crystal	symmetry	case	functional	remark	result
film of ZnSi on ZrO₂	-	-	ML-r2SCAN	a learned potential made the glass; this method failed a lab check	EWF 3.92 eV
In₀.₁₂₅Ga₀.₈₇₅As/In₀.₂₅Al₀.₇₅Sb heterojunction, pseudomorphic on GaAs(001)	-	-	ML-HSE06 + SOC	this method failed a lab check	valence band lineup (In₀.₁₂₅Ga₀.₈₇₅As measured from In₀.₂₅Al₀.₇₅Sb) -0.86 eV
orthorhombic Sm₃BS₆	#58	(111)-oriented surface	ML-r2SCAN	-	γ_surf 0.65 J m⁻²
monoclinic Pd₈Pt₂Bi	#12	-	ML-r2SCAN	-	intrinsic resistivity at 300 K 28.4 μΩ cm
PbI₂(0001) [4H polytype] with a MgF₂(100) overlayer	-	-	ML-r²SCAN+rVV10	this method failed a lab check	W_sep 0.16 J m⁻²
film of WNi₄ on α-Ga₂O₃(0001)	-	-	ML-r2SCAN	-	interface energy E_int 2.14 J m⁻²
triclinic Hf₇ZrO₁₆	#2	-	ML-r²SCANh	-	predicted band gap 5.45 eV
amorphous Al45La34Ta21 oxide	-	-	ML-r²SCAN+rVV10	a learned potential made the glass	modulus of elasticity 100 GPa
trigonal Ti₄CuOs₃	#156	-	ML-r2SCAN	-	K_0 221 GPa
monoclinic C₂₂H₁₂S₄	#15	(112)-oriented surface	ML-r2SCAN	-	γ_surf 0.06 J m⁻²
pyrochlore In₂Ge₂O₇	-	palladium at the germanium position (PdGe)	ML-r²SCAN with HSE06 band edges	further charges may be stable	acceptor ionization energy (0/-1) 3.04 eV
film of ScPd₃ on BAs(001)	-	-	ML-r2SCAN	-	interface energy E_int 0.58 J m⁻²
film of CoTe₀.₆₁N₀.₂₆ on GaN	-	-	ML-r²SCAN with hybrid band edges	a learned potential made the glass; this method failed a lab check	conduction band lineup (Co₁Te₀.₆₁N₀.₂₆ measured from GaN) 0.80 eV
tetragonal Ca₃La₅Pa₃NiO₁₅	#119	-	ML-r2SCAN	-	G-modulus 54 GPa
Sr2SiSe4	P21/c	-	ML-r²SCAN+rVV10	-	G-modulus 18.5 GPa
SrCoSiH	P4/nmm	-	ML-r2SCAN	-	K_0 63 GPa
monoclinic Ga₃S₇	#9	(112̄)-oriented surface, from the bulk band edges	ML-HSE06	-	ionisation energy 6.35 eV
monoclinic NH₄Y(S₂O₄)₂·H₂O	#13	-	ML-r²SCAN+rVV10	-	hole effective mass m_h* 8.5 m₀
ZrH₂(101) on a SrO(100) substrate	-	-	ML-r²SCAN+rVV10 with HSE06 band edges	this method failed a lab check	n-SBH 0.98 eV
PtCoO₂(011̄2) on a CuCrO₂(11̄02) substrate	-	-	ML-r²SCAN+rVV10 with HSE06 band edges	this method failed a lab check	n-SBH 1.99 eV
rhombohedral Tl₂Pb₂Se₃	#166	cesium at the lead position (CsPb), under the most favorable growth conditions for the defect	ML-r²SCAN with HSE06 band edges	further charges may be stable	defect formation energy E^f for a mid-gap Fermi level 0.47 eV
La2Al4CuIrO12	C2/m	-	ML-r2SCAN	-	ε_inf 4.44
Sr3Ca9Ge8As16	C2/c	-	ML-r²SCAN+rVV10	-	effective mass of electrons 0.48 m₀
Sr2VO4F	Pbcm	-	ML-r2SCAN	-	enthalpy of formation -3.33 eV atom⁻¹